These calculated values have been blurred a little, so none is exact

formula; symmetry; case; theory; remark; result
4H-silicon carbide; P6_3mc; vacancy–P complex (V(C)–P(Si)); approximate HSE06; -; pairing energy ((P(Si)-V(C)) (q = 0) from P(Si) (q = +1) + V(C) (q = -1), energy cost of separating the pair) 1.84 eV
HfO2; Pca21; Al on Hf's site next to Sr on Hf's site; approximate HSE06; the host may rearrange around Al_Hf–Sr_Hf(-1); pairing energy ((Al(Hf)-Sr(Hf)) (q = -1) from Al(Hf) (q = -1) + Sr(Hf) (q = 0), energy cost of separating the pair) 1.73 eV
alpha-quartz SiO2; P3221; Al on Si's site next to Ga on Si's site; approximate HSE06; the host may rearrange around Al_Si–Ga_Si(+1); pairing energy ((Al(Si)-Ga(Si)) (q = +1) from Al(Si) (q = +1) + Ga(Si) (q = 0), energy cost of separating the pair) 0.71 eV